Estimates for ideal, clean interfaces

{"compound": "Pnma HfSi(001)/Fd-3m LiGa(111) interface", "method": "surrogate r²SCAN+rVV10", "work of separation [J/m²]": 1.67}
{"compound": "Au(111) on top of Sn-terminated Zr2SnC(0001)", "method": "surrogate r²SCAN+rVV10", "remark": "this method has passed no lab check, and failed one on pairs that react", "work of separation [J/m²]": 2.22}
{"compound": "Pnma TiB(210)/Pmn21 Te2SO7(010) interface", "method": "surrogate r²SCAN+rVV10", "remark": "this method failed a lab check: work of separation", "work of separation [J/m²]": 0.91}
{"compound": "P6/mmm ScB2(0001)/P-3m1 Sb2Te(0001) interface", "method": "surrogate r²SCAN+rVV10", "work of separation [J/m²]": 1.96}
{"compound": "P-62m TaN(10-10) on P6/mmm TiB2(0001)", "method": "surrogate r²SCAN+rVV10", "work of separation [J/m²]": 6.14}
{"compound": "Fm-3m SnTe(100)/P-3m1 MgBr2(0001) interface", "method": "surrogate r²SCAN+rVV10", "work of separation [J/m²]": 0.21}
{"compound": "Fddd TiSi2(111)/Pm-3m TiIr3(100) interface", "method": "surrogate r²SCAN+rVV10", "work of separation [J/m²]": 4.95}
{"compound": "Fm-3m Cu(100)/Fd-3m Bi2Ir2O7(111) interface", "method": "surrogate r²SCAN+rVV10", "work of separation [J/m²]": 2}
{"compound": "Cmcm Zr3AlN(021)/Pm-3m TmAu(100) interface", "method": "surrogate r²SCAN+rVV10", "work of separation [J/m²]": 3.3}
{"compound": "P42/mnm TiO2(100)/Pmn21 Cu2CdSiS4(010) interface", "method": "surrogate r²SCAN+rVV10", "work of separation [J/m²]": 0.28}
{"compound": "P6/mmm MgB2(10-10)/Immm Ti3B4(001) interface", "method": "surrogate r²SCAN+rVV10", "work of separation [J/m²]": 5.06}
{"compound": "Im-3m Cr(110) on P63mc CdSe(10-10)", "method": "surrogate r²SCAN+rVV10", "remark": "this method failed a lab check: work of separation", "work of separation [J/m²]": 1.53}
{"compound": "P-3m1 Pr2O3(0001)/P-1 Mg2V2O7(001) interface", "method": "surrogate r²SCAN+rVV10", "work of separation [J/m²]": 1.4}
{"compound": "I4/mmm Bi2O2Se(103) on P4/nmm NdOCl(001)", "method": "surrogate r²SCAN+rVV10", "work of separation [J/m²]": 0.54}
{"compound": "Fm-3m ScSe(100)/Fm-3m ScSb(100) interface", "method": "surrogate r²SCAN+rVV10", "work of separation [J/m²]": 0.58}
{"compound": "R-3 ZnPdF6(01-12)/Cm ScAl3N4(010) [wurtzite (11-20)] interface", "method": "surrogate r²SCAN+rVV10", "work of separation [J/m²]": 3.62}
{"compound": "P63/mmc Tm(10-11)/P63/mmc Nb2AlC(0001) interface", "method": "surrogate r²SCAN+rVV10", "work of separation [J/m²]": 3.46}
{"compound": "Ca(001) on top of zinc blende-type BN(110)", "method": "surrogate r²SCAN+rVV10", "remark": "this method failed its lab check", "work of separation [J/m²]": 1.42}
{"compound": "Ag(111) on top of Bi2O3(−101)", "method": "surrogate r²SCAN+rVV10", "remark": "this method failed a lab check: a work of adhesion's change between two substrates", "work of separation [J/m²]": 0.76}
{"compound": "Cmcm YGe3(010)/Pm-3m Ni3Si(100) interface", "method": "surrogate r²SCAN+rVV10", "work of separation [J/m²]": 4.39}
{"compound": "I4/mcm Nb5Si3(101)/Pmc21 AlGaN2(100) [wurtzite (11-20)] interface", "method": "surrogate r²SCAN+rVV10", "remark": "this method failed a lab check: work of separation", "work of separation [J/m²]": 2.87}
{"compound": "Pnnm CuSe2(001)/P-3m1 BaMg2As2(0001) interface", "method": "surrogate r²SCAN+rVV10", "remark": "this method failed a lab check: work of separation", "work of separation [J/m²]": 0.9}
{"compound": "P4/mmm FePt(100)/P4/nmm BiOF(001) interface", "method": "surrogate r²SCAN+rVV10", "remark": "this method failed a lab check: work of separation", "work of separation [J/m²]": 0.91}
{"compound": "P4/nmm ThOS(001)/Pbca ZnSb(100) interface", "method": "surrogate r²SCAN+rVV10", "work of separation [J/m²]": 0.33}
{"compound": "P-3m1 Ge2Sb2Te5(0001) on Pm-3m RbCaF3(100)", "method": "surrogate r²SCAN+rVV10", "work of separation [J/m²]": 0.22}
{"compound": "P-62m TaN(10-11)/F-43m AlP(110) interface", "method": "surrogate r²SCAN+rVV10", "remark": "this method failed a lab check: work of separation", "work of separation [J/m²]": 2.12}
{"compound": "P-6m2 WC(11-20)/P21/c MoO2(010) interface", "method": "surrogate r²SCAN+rVV10", "work of separation [J/m²]": 2.55}
{"compound": "P6/mmm ThNi2(10-10)/Pmn21 WTe2(001) interface", "method": "surrogate r²SCAN+rVV10", "work of separation [J/m²]": 1.71}
{"compound": "P6/mmm LaZn5(11-21)/F-43m BAs(100) interface", "method": "surrogate r²SCAN+rVV10", "remark": "this method failed a lab check: work of separation", "work of separation [J/m²]": 2.19}
{"compound": "Fm-3m CaO(100)/R-3m RbHoO2(10-11) interface", "method": "surrogate r²SCAN+rVV10", "work of separation [J/m²]": 0.42}
{"compound": "TiAl(101) on B-ended MoB2(0001) (rhombohedral MoB2 structure)", "method": "surrogate r²SCAN+rVV10", "remark": "this method has passed no lab check, and failed one on pairs that react", "work of separation [J/m²]": 4.57}
{"compound": "CuZn(110) on top of YAlO3(010)", "method": "surrogate r²SCAN+rVV10", "remark": "this method failed a lab check: a work of adhesion's change between two substrates", "work of separation [J/m²]": 1.78}